## single-layer HfS<sub>2</sub> on a NbSe<sub>2</sub> electrode
ML-r2SCAN+rVV10 results
unrelaxed separation energy per unit area: 0.26 J/m^2

## single-layer ZrSe<sub>2</sub> on a RuO<sub>2</sub>(110) electrode
ML-r2SCAN+rVV10 results
unrelaxed separation energy per unit area: 0.33 J/m^2